Properties predicted by machine learning for possibly hypothetical materials

ML-r2SCAN+rVV10 predicts that Cu3Au(111) on yttrium fluoride (111) (remark: this method failed a lab check) has a reversible work per unit area to separate the interface into two free surfaces of 0.53 J m⁻².

ML-r2SCAN+rVV10 gives gold(001) on lithium fluoride (001) (remark: this method failed a lab check) a reversible work per unit area to separate the interface into two free surfaces of 0.40 J m⁻².

ML-r2SCAN+rVV10 gives cobalt(0001) on sodium oxide (111) (remark: this method failed a lab check) a reversible work per unit area to separate the interface into two free surfaces of 0.60 J m⁻².

ML-r2SCAN+rVV10 predicts that Ag(111) on BeO(11−20) (wurtzite structure) (remark: this method failed a lab check) has a reversible work per unit area to separate the interface into two free surfaces of 0.51 J m⁻².

ML-r2SCAN+rVV10 predicts that Ce(111) on MoSi-ended Mo3Si(001) (A15 structure) (remark: this method failed a lab check) has a reversible work per unit area to separate the interface into two free surfaces of 3.44 J m⁻².

ML-r2SCAN+rVV10 gives Pt3Sn(111) on niobium disilicide (0001) (remark: this method failed a lab check) a reversible work per unit area to separate the interface into two free surfaces of 3.81 J m⁻².

ML-r2SCAN+rVV10 gives titanium aluminide (101) on lithium metasilicate (100) (remark: this method failed a lab check) a reversible work per unit area to separate the interface into two free surfaces of 0.64 J m⁻².

ML-r2SCAN+rVV10 gives zinc(0001) on dinickel silicide (210) (remark: this method failed a lab check) a reversible work per unit area to separate the interface into two free surfaces of 2.22 J m⁻².

ML-r2SCAN+rVV10 predicts that cobalt(0001) on TiSi-terminated pentatitanium trisilicide (0001) (remark: this method failed a lab check) has a reversible work per unit area to separate the interface into two free surfaces of 3.90 J m⁻².

ML-r2SCAN+rVV10 gives Cu(001) on AlF3(11−20) (rhombohedral trifluoride structure) (remark: this method failed a lab check) a reversible work per unit area to separate the interface into two free surfaces of 0.31 J m⁻².

ML-r2SCAN+rVV10 predicts that Pd(111) on NiSi(011) (MnP structure) (remark: this method failed a lab check) has a reversible work per unit area to separate the interface into two free surfaces of 4.02 J m⁻².

ML-r2SCAN+rVV10 gives nickel monoaluminide (110) on sodium chloride (001) (remark: this method failed a lab check) a reversible work per unit area to separate the interface into two free surfaces of 0.25 J m⁻².

ML-r2SCAN+rVV10 predicts that Ru(0001) on Ta2Si(101) (CuAl2 structure) (remark: this method failed a lab check) has a reversible work per unit area to separate the interface into two free surfaces of 5.18 J m⁻².

ML-r2SCAN+rVV10 gives Pt(111) on HfN(001) (rock salt structure) (remark: this method failed a lab check) a reversible work per unit area to separate the interface into two free surfaces of 4.50 J m⁻².

ML-r2SCAN+rVV10 predicts that silver(001) on quartz-type germanium dioxide (0001) (remark: this method failed a lab check) has a reversible work per unit area to separate the interface into two free surfaces of 0.45 J m⁻².

ML-r2SCAN+rVV10 gives CuZn(110) on niobium monoboride (010) (remark: this method failed a lab check) a reversible work per unit area to separate the interface into two free surfaces of 3.64 J m⁻².

ML-r2SCAN+rVV10 predicts that yttrium(0001) on β-gallia-type alumina(100) (remark: this method failed a lab check) has a reversible work per unit area to separate the interface into two free surfaces of 0.92 J m⁻².

ML-r2SCAN+rVV10 gives tungsten(110) on calcium molybdate (001) (remark: this method failed a lab check) a reversible work per unit area to separate the interface into two free surfaces of 1.71 J m⁻².

ML-r2SCAN+rVV10 predicts that rhodium(111) on Al-terminated Nb2AlC(0001) (remark: this method failed a lab check) has a reversible work per unit area to separate the interface into two free surfaces of 5.10 J m⁻².

ML-r2SCAN+rVV10 predicts that Y(0001) on TiB(210) (FeB structure) (remark: this method failed a lab check) has a reversible work per unit area to separate the interface into two free surfaces of 3.08 J m⁻².

ML-r2SCAN+rVV10 gives tungsten(110) on tantalum disilicide (10−11) (remark: this method failed a lab check) a reversible work per unit area to separate the interface into two free surfaces of 4.46 J m⁻².

ML-r2SCAN+rVV10 gives gold(111) on yttrium oxide (110) (remark: this method failed a lab check) a reversible work per unit area to separate the interface into two free surfaces of 0.98 J m⁻².

ML-r2SCAN+rVV10 predicts that In(101) on Li-ended LiAlO2(101) (γ-LiAlO2 structure) (remark: this method failed a lab check) has a reversible work per unit area to separate the interface into two free surfaces of 0.51 J m⁻².

ML-r2SCAN+rVV10 predicts that CuAu(101) on barium oxide (110) (remark: this method failed a lab check) has a reversible work per unit area to separate the interface into two free surfaces of 1.06 J m⁻².

ML-r2SCAN+rVV10 gives Ga(010) on HfO2(100) (polar orthorhombic hafnia structure) (remark: this method failed a lab check) a reversible work per unit area to separate the interface into two free surfaces of 0.88 J m⁻².

ML-r2SCAN+rVV10 gives cerium(001) on scandium phosphate (100) (remark: this method failed a lab check) a reversible work per unit area to separate the interface into two free surfaces of 1.10 J m⁻².

ML-r2SCAN+rVV10 predicts that antimony(0001) on vanadium pentoxide (001) (remark: this method failed a lab check) has a reversible work per unit area to separate the interface into two free surfaces of 0.41 J m⁻².

ML-r2SCAN+rVV10 predicts that lithium(110) on Sr-terminated strontium hafnate (010) (remark: this method failed a lab check) has a reversible work per unit area to separate the interface into two free surfaces of 0.92 J m⁻².

ML-r2SCAN+rVV10 gives tantalum(110) on molybdenum mononitride (0001) (remark: this method failed a lab check) a reversible work per unit area to separate the interface into two free surfaces of 5.54 J m⁻².

ML-r2SCAN+rVV10 predicts that AgMg(110) on La2SiO5(100) (X1 oxyorthosilicate structure) (remark: this method failed a lab check) has a reversible work per unit area to separate the interface into two free surfaces of 0.99 J m⁻².

ML-r2SCAN+rVV10 predicts that ruthenium aluminide (110) on α-cristobalite-type silica(001) (remark: this method failed a lab check) has a reversible work per unit area to separate the interface into two free surfaces of 2.06 J m⁻².